Estimates for ideal, clean interfaces

tetragonal Sn (101) on tetragonal Ni2B (110) by surrogate r2SCAN+rVV10 -> work per unit area to separate the interface into two free surfaces 3.3 J/m^2
orthorhombic BaCl2 (100) on monoclinic V2O5 (001) by surrogate r2SCAN+rVV10 -> work per unit area to separate the interface into two free surfaces 0.2 J/m^2
cubic FeCo (110) on tetragonal Zr2Si (001) by surrogate r2SCAN+rVV10 -> work per unit area to separate the interface into two free surfaces 4.1 J/m^2
cubic Ir (110) on cubic RhSi (110) by surrogate r2SCAN+rVV10 -> work per unit area to separate the interface into two free surfaces 4.6 J/m^2
R-3m UO2F2(0001) on Fd-3m C(111) by surrogate r2SCAN+rVV10 -> work per unit area to separate the interface into two free surfaces 1.1 J/m^2
hexagonal Ta2GaC (0001) on tetragonal TiSb2 (101) by surrogate r2SCAN+rVV10 -> work per unit area to separate the interface into two free surfaces 3.5 J/m^2
PbF2 (111)/Be (0001) interface by surrogate r2SCAN+rVV10 (remark: this method failed a lab check: a work of adhesion's change between two substrates) -> reversible work per unit area to separate the interface into two free surfaces 0.8 J/m^2
hexagonal Co (10-10) on cubic Ni (100) by surrogate r2SCAN+rVV10 -> work per unit area to separate the interface into two free surfaces 4.5 J/m^2
orthorhombic NiSi (011) on cubic ErMg (100) by surrogate r2SCAN+rVV10 -> work per unit area to separate the interface into two free surfaces 3.6 J/m^2
tetragonal Ta5Ge3 (110) on cubic Co (111) by surrogate r2SCAN+rVV10 -> work per unit area to separate the interface into two free surfaces 4.2 J/m^2
cubic LaAlO3 (110) on cubic RbF (100) by surrogate r2SCAN+rVV10 -> work per unit area to separate the interface into two free surfaces 0.5 J/m^2
I4/mmm La2BiO2(101) on Pm-3m SrMg(110) by surrogate r2SCAN+rVV10 -> work per unit area to separate the interface into two free surfaces 1.5 J/m^2
cubic Al (111) on rhombohedral Cr2O3 (01-12) by surrogate r2SCAN+rVV10 (remark: this method failed a lab check: work of separation) -> work per unit area to separate the interface into two free surfaces 2 J/m^2
cubic Cr (110) on tetragonal MgGeP2 (100) by surrogate r2SCAN+rVV10 (remark: this method failed a lab check: work of separation) -> work per unit area to separate the interface into two free surfaces 2.5 J/m^2
cubic CoAl (111) on monoclinic Al2O3 (100) by surrogate r2SCAN+rVV10 (remark: this method failed a lab check: work of separation) -> work per unit area to separate the interface into two free surfaces 1 J/m^2
cubic PrPt2 (111) on cubic LaRh2 (111) by surrogate r2SCAN+rVV10 -> work per unit area to separate the interface into two free surfaces 3.7 J/m^2
Fm-3m LuN(100) on Pnma CaTiO3(010) by surrogate r2SCAN+rVV10 -> work per unit area to separate the interface into two free surfaces 1.5 J/m^2
trigonal PtTe2 (0001) on cubic LaZn (110) by surrogate r2SCAN+rVV10 -> work per unit area to separate the interface into two free surfaces 1.5 J/m^2
cubic V3Sn (111) on cubic Li (100) by surrogate r2SCAN+rVV10 -> work per unit area to separate the interface into two free surfaces 1.9 J/m^2
cubic Nb3Sn (100) on cubic ZrMo2 (110) by surrogate r2SCAN+rVV10 -> work per unit area to separate the interface into two free surfaces 4.2 J/m^2
tetragonal CaMoO4 (101) on trigonal SrMg2N2 (0001) by surrogate r2SCAN+rVV10 -> work per unit area to separate the interface into two free surfaces 1 J/m^2
cubic LiCl (100) on orthorhombic SrHfO3 (010) by surrogate r2SCAN+rVV10 -> work per unit area to separate the interface into two free surfaces 0.7 J/m^2
MgO (001)/Pd (001) interface by surrogate r2SCAN+rVV10 (remark: this method failed a lab check: a work of adhesion's change between two substrates) -> reversible work per unit area to separate the interface into two free surfaces 1 J/m^2
Fm-3m Ag(100) on R-3m RbHoS2(10-14) by surrogate r2SCAN+rVV10 (remark: this method failed a lab check: work of separation) -> work per unit area to separate the interface into two free surfaces 0.8 J/m^2